According to ML-r2SCAN+rVV10, amorphous Hf51Zr37Ta12 oxide (remark: a learned potential made the glass) has a Young modulus of 140 GPa. At the ML-r2SCAN+rVV10 level, melt-quenched amorphous Te66Sn21As13 (remark: a learned potential made the glass) shows a Young modulus of 22.6 GPa. According to ML-r2SCAN+rVV10, amorphous Ag20In3Se77 (remark: a learned potential made the glass) has a Young modulus of 24.1 GPa. At the ML-r2SCAN+rVV10 level, amorphous Si91Co9 oxynitride with 79% N (remark: a learned potential made the glass) shows a Young modulus of 217 GPa. At the ML-r²SCAN level, a-Co72B17Ta7P4 (remark: a learned potential made the glass; the modulus is about 15% above a fully relaxed glass's) shows a Young modulus of 182 GPa. According to ML-r2SCAN+rVV10, amorphous Sb32Ag21S39Se8 (remark: a learned potential made the glass) has a Young modulus of 28.4 GPa. According to ML-r2SCAN+rVV10, amorphous Si86B14 oxide (remark: a learned potential made the glass) has a Young modulus of 57 GPa. According to ML-r2SCAN+rVV10, amorphous Zr58Y42 oxynitride with 47% N (remark: a learned potential made the glass) has a Young modulus of 127 GPa. At the ML-r2SCAN+rVV10 level, amorphous Zn57Sn24Ga16Se3 oxide (remark: a learned potential made the glass) shows a Young modulus of 106 GPa. According to ML-r2SCAN+rVV10, melt-quenched amorphous C57Si28O10H5 (2.293 g/cm3) (remark: a learned potential made the glass) has a Young modulus of 163 GPa. At the ML-r2SCAN+rVV10 level, amorphous Ti87Ba9Zr4 oxide (remark: a learned potential made the glass) shows a Young modulus of 111 GPa. At the ML-r2SCAN+rVV10 level, melt-quenched amorphous Ge53Te21Se17Sb9 (remark: a learned potential made the glass) shows a Young modulus of 37.1 GPa. According to ML-r2SCAN+rVV10, melt-quenched amorphous PbO–Ta2O5–TiO2 (60.5 mol% PbO, 23.5 mol% Ta2O5, 16 mol% TiO2) (remark: a learned potential made the glass) has a Young modulus of 49.2 GPa. At the ML-r2SCAN+rVV10 level, melt-quenched amorphous B72N22Si6 (2.803 g/cm3) (remark: a learned potential made the glass) shows a Young modulus of 406 GPa. According to ML-r2SCAN+rVV10, melt-quenched amorphous B23H27N19Si31 (1.748 g/cm3) (remark: a learned potential made the glass) has a Young modulus of 64 GPa. At the ML-r2SCAN+rVV10 level, melt-quenched amorphous Hf0.68Zr0.32O0.9N0.73 (remark: a learned potential made the glass) shows a Young modulus of 160 GPa.